Compound & Space group & System & Functional & Remark & Result \\
\hline
Ca2LaTaN4 & Pmn21 & La vacancy, in the growth that favours it most & ML-r2SCAN+rVV10 with HSE06 band edges & further charges may be stable & E$_{form}$ (E$_{F}$ at midgap) 4.93 eV \\
AgAsO$_{2}$ & C2 & oxygen monovacancy (V$_{\mathrm{O}}$), growth conditions most conducive to defect formation & ML-r2SCAN with HSE06 band edges & further charges may be stable & E$_{form}$ (E$_{F}$ at midgap) 1.51 eV \\
Cu$_{2}$CdGeTeSe$_{3}$ & Cm & bismuth-on-tellurium substitution (Bi$_{\mathrm{Te}}$), growth conditions most conducive to defect formation & ML-r2SCAN+rVV10 with HSE06 band edges & further charges may be stable & E$_{form}$ (E$_{F}$ at midgap) 1.40 eV \\
strontia (SrO) & Fm-3m & fluorine-on-oxygen substitution (F$_{\mathrm{O}}$), growth conditions most conducive to defect formation & ML-r2SCAN with HSE06 band edges & further charges may be stable & E$_{form}$ (E$_{F}$ at midgap) -1.25 eV \\
BiAuPtS$_{3}$ & P2$_{1}$2$_{1}$2$_{1}$ & bismuth monovacancy (V$_{\mathrm{Bi}}$), growth conditions most conducive to defect formation & ML-r2SCAN with HSE06 band edges & further charges may be stable & E$_{form}$ (E$_{F}$ at midgap) 1.93 eV \\
Sc2Se2S & C2/m & interstitial Cl & an ML model of the study of a defect (r2SCAN, against HSE06's band edges) & further charges may be stable & ΔH$_{f}$ of the defect at E$_{F}$ = E$_{VBM}$ + E$_{g}$/2 in its most favorable growth limit 2.11 eV \\
CsRb$_{2}$TlCl$_{4}$ & Fdd2 & chlorine monovacancy (V$_{\mathrm{Cl}}$), growth conditions most conducive to defect formation & ML-r2SCAN+rVV10 with HSE06 band edges & further charges may be stable & E$_{form}$ (E$_{F}$ at midgap) 0.91 eV \\
NaCuTiS3 & Pnma & Mg on Na's site, in the growth that favours it most & ML-r2SCAN with HSE06 band edges & further charges may be stable & E$_{form}$ (E$_{F}$ at midgap) 0.66 eV \\
Ta$_{3}$As$_{2}$S$_{3}$Cl$_{27}$O$_{5}$ & Pnma & selenium-on-chlorine substitution (Se$_{\mathrm{Cl}}$), growth conditions most conducive to defect formation & ML-r2SCAN with HSE06 band edges & further charges may be stable & E$_{form}$ (E$_{F}$ at midgap) 1.32 eV \\
AgInS2 & Pna21 & B on In's site & an ML model of the study of a defect (r2SCAN, against HSE06's band edges) & further charges may be stable & ΔH$_{f}$ of the defect at E$_{F}$ = E$_{VBM}$ + E$_{g}$/2 in its most favorable growth limit 0.67 eV \\
BaCuTeF & P4/nmm & copper-on-barium antisite (Cu$_{\mathrm{Ba}}$), growth conditions most conducive to defect formation & ML-r2SCAN with HSE06 band edges & further charges may be stable & E$_{form}$ (E$_{F}$ at midgap) 0.62 eV \\
beta-bismuth(III) oxide & - & antimony-on-bismuth substitution (Sb$_{\mathrm{Bi}}$), growth conditions most conducive to defect formation & ML-r2SCAN with HSE06 band edges & further charges may be stable & E$_{form}$ (E$_{F}$ at midgap) 0.30 eV \\
Rb$_{2}$Pd$_{3}$Se$_{4}$ & Fddd & phosphorus-on-rubidium substitution (P$_{\mathrm{Rb}}$), growth conditions most conducive to defect formation & ML-r2SCAN+rVV10 with HSE06 band edges & further charges may be stable & E$_{form}$ (E$_{F}$ at midgap) 2.11 eV \\
Ba$_{3}$(CoO$_{3}$)As & P6$_{3}$/mmc & hydrogen interstitial defect (H$_{\mathrm{i}}$), growth conditions most conducive to defect formation & ML-r2SCAN with HSE06 band edges & further charges may be stable & E$_{form}$ (E$_{F}$ at midgap) 0.73 eV \\
K3AlAs2 & P-1 & Ba on K's site, in the growth that favours it most & ML-r2SCAN+rVV10 with HSE06 band edges & further charges may be stable & E$_{form}$ (E$_{F}$ at midgap) 0.03 eV \\
NaAgGeO$_{3}$ & P2$_{1}$2$_{1}$2$_{1}$ & palladium-on-germanium substitution (Pd$_{\mathrm{Ge}}$), growth conditions most conducive to defect formation & ML-r2SCAN with HSE06 band edges & further charges may be stable & E$_{form}$ (E$_{F}$ at midgap) 2.48 eV \\
beta-LiAsSe$_{2}$ & - & sulfur-on-arsenic substitution (S$_{\mathrm{As}}$), growth conditions most conducive to defect formation & ML-r2SCAN with HSE06 band edges & further charges may be stable & E$_{form}$ (E$_{F}$ at midgap) 0.98 eV \\
silicon (Si) & Cmcm & substitutional manganese (Mn$_{\mathrm{Si}}$) & an ML model of the study of a defect (r2SCAN, against HSE06's band edges) & further charges may be stable & ΔH$_{f}$ of the defect at E$_{F}$ = E$_{VBM}$ + E$_{g}$/2 in its most favorable growth limit 2.57 eV \\
Ca6Bi2AsP & P21/c & O on Bi's site, in the growth that favours it most & ML-r2SCAN+rVV10 with HSE06 band edges & further charges may be stable & E$_{form}$ (E$_{F}$ at midgap) 2.20 eV \\
AgBSeTe & Cc & Sr on Ag's site, in the growth that favours it most & ML-r2SCAN with HSE06 band edges & further charges may be stable & E$_{form}$ (E$_{F}$ at midgap) 2.66 eV \\
Cs$_{2}$Ag$_{2}$ZrSe$_{4}$ & C222 & zirconium monovacancy (V$_{\mathrm{Zr}}$), growth conditions most conducive to defect formation & ML-r2SCAN+rVV10 with HSE06 band edges & further charges may be stable & E$_{form}$ (E$_{F}$ at midgap) 1.50 eV \\
HgZn3Te4 & Pmn21 & F on Te's site, in the growth that favours it most & ML-r2SCAN+rVV10 with HSE06 band edges & further charges may be stable & E$_{form}$ (E$_{F}$ at midgap) 1.63 eV \\
Cu$_{2}$CdGeSe$_{3}$S & Cm & indium-on-cadmium substitution (In$_{\mathrm{Cd}}$), growth conditions most conducive to defect formation & ML-r2SCAN with HSE06 band edges & further charges may be stable & E$_{form}$ (E$_{F}$ at midgap) 0.25 eV \\
magnesium scandium selenide (MgSc$_{2}$Se$_{4}$) & Pnma & scandium-on-magnesium antisite (Sc$_{\mathrm{Mg}}$), growth conditions most conducive to defect formation & ML-r2SCAN with HSE06 band edges & further charges may be stable & E$_{form}$ (E$_{F}$ at midgap) -0.13 eV \\
BaZrTe$_{3}$ & Pnma & yttrium-on-barium substitution (Y$_{\mathrm{Ba}}$), growth conditions most conducive to defect formation & ML-r2SCAN+rVV10 with HSE06 band edges & further charges may be stable & E$_{form}$ (E$_{F}$ at midgap) 0.40 eV \\
Sr$_{3}$Ta$_{2}$O$_{2}$(PO$_{4}$)$_{4}$ & P-1 & strontium self-interstitial (Sr$_{\mathrm{i}}$), growth conditions most conducive to defect formation & ML-r2SCAN with HSE06 band edges & further charges may be stable & E$_{form}$ (E$_{F}$ at midgap) 0.26 eV \\
Cd$_{3}$Te$_{2}$S & P3m1 & phosphorus-on-sulfur substitution (P$_{\mathrm{S}}$) & an ML model of the study of a defect (r2SCAN+rVV10, against HSE06's band edges) & further charges may be stable & ΔH$_{f}$ of the defect at E$_{F}$ = E$_{VBM}$ + E$_{g}$/2 in its most favorable growth limit 0.54 eV \\
Sr$_{2}$BiTaO$_{6}$ & P2$_{1}$/c & bismuth monovacancy (V$_{\mathrm{Bi}}$), growth conditions most conducive to defect formation & ML-r2SCAN with HSE06 band edges & further charges may be stable & E$_{form}$ (E$_{F}$ at midgap) -0.70 eV \\
GaAl$_{3}$N$_{4}$ & Pm & silicon-on-gallium substitution (Si$_{\mathrm{Ga}}$), growth conditions most conducive to defect formation & ML-r2SCAN with HSE06 band edges & further charges may be stable & E$_{form}$ (E$_{F}$ at midgap) -0.30 eV \\
MgCO3 & R-3c & Ag on Mg's site, in the growth that favours it most & ML-r2SCAN with HSE06 band edges & further charges may be stable & E$_{form}$ (E$_{F}$ at midgap) 0.83 eV \\
Bi$_{4}$Se$_{3}$S$_{3}$ & Pmc2$_{1}$ & sulfur self-interstitial (S$_{\mathrm{i}}$), growth conditions most conducive to defect formation & ML-r2SCAN+rVV10 with HSE06 band edges & further charges may be stable & E$_{form}$ (E$_{F}$ at midgap) 0.99 eV \\